Learned estimates of DFT results for known or invented materials (not simulated directly):

monoclinic AgInHfTe3 [P21/m, monoclinic] was studied in ML-r²SCAN, where its electron effective mass m_e* along the c direction equals 0.90 m_0.
tetragonal AcZn2PN4 [I-42m, tetragonal] was studied in ML-r²SCAN, where its predicted dE_g^dir/d ln V equals -5.06 eV.